tetragonal PdEuSi3 (space group I4mm, tetragonal) | ML-PBEsol | room-temperature resistivity 25.7 micro-ohm cm
Sr2AgNb4 (space group I4/mmm) | ML-r²SCAN | room-temperature resistivity 50 micro-ohm cm
monoclinic NbAuMnS4 (space group P2/m, monoclinic) | ML-r²SCAN | room-temperature resistivity 115 micro-ohm cm
tetragonal In4AuCs (space group P4/nmm, tetragonal) | ML-r²SCAN | room-temperature resistivity 31.5 micro-ohm cm
monoclinic Pd6Si5 (space group P2_1/m, monoclinic) | ML-PBEsol | room-temperature resistivity 33.4 micro-ohm cm
cubic Zn2Mo (space group Fd-3m, cubic) | ML-PBEsol | room-temperature resistivity 32.0 micro-ohm cm
monoclinic NbTi2Se4 (space group C2/m, monoclinic) | ML-PBEsol with spin–orbit coupling | room-temperature resistivity 144 micro-ohm cm
tetragonal MnTi5 (space group P4/mmm, tetragonal) | ML-r²SCAN | room-temperature resistivity 61 micro-ohm cm
rhombohedral Ga2Fe3 (space group R-3m, rhombohedral) | ML-PBEsol | room-temperature resistivity 29.6 micro-ohm cm
tetragonal Cu3Ni4Si (space group P4/mmm, tetragonal) | ML-PBEsol | room-temperature resistivity 5.8 micro-ohm cm
orthorhombic PtNi3Fe12Nb8 (space group Imm2, orthorhombic) | ML-r²SCAN | room-temperature resistivity 125 micro-ohm cm
tetragonal Ni14VSi (space group P4/mmm, tetragonal) | ML-r²SCAN | room-temperature resistivity 22.2 micro-ohm cm